{"compound": "NiPt3", "space_group": "Pnma", "system": "(001) surface plane", "method": "ML-RPBE", "DFT-RPBE adsorption energy E_ads of O [eV]": 1.3}
{"compound": "Ti4Cu2B6W3", "space_group": "Cmme", "system": "(001) surface plane", "method": "ML-RPBE", "E_ads of OOH (RPBE) [eV]": 2.8}
{"compound": "Pd3TlBr", "space_group": "Pm-3m", "system": "(111) surface plane", "method": "an ML model of the study of adsorption in HSE06+D4 (starting from r²SCAN's structures)", "adsorption energy ΔE_F calculated with HSE06+D4 [eV]": 0.6}
{"compound": "Hf2Nb5Te2", "space_group": "I4/mmm", "system": "(001) surface plane", "method": "ML-r²SCAN", "r2SCAN-calculated adsorption energy E_ads for NH3 [eV]": -0.4}
{"compound": "Mg8Ag16PdRh7", "space_group": "P1", "system": "(-112) surface plane", "method": "ML-RPBE", "DFT-RPBE adsorption energy E_ads of H [eV]": -0.4}
{"compound": "Ta4C3Ga", "space_group": "Pm-3m", "system": "(100) surface plane", "method": "ML-RPBE", "E_ads of CH3 (RPBE) [eV]": 0.6}
{"compound": "TaSiS", "space_group": "P4/nmm", "system": "(001) surface plane", "method": "an ML model of the study of adsorption in HSE06 (starting from r²SCAN's structures)", "N adsorption energy (HSE06) [eV]": 2.0}
{"compound": "Sc4Ga4Fe7Cu", "space_group": "P-42m", "system": "(001) surface plane", "method": "an ML model of the study of adsorption in HSE06 (starting from r²SCAN's structures)", "H adsorption energy (HSE06) [eV]": -0.6}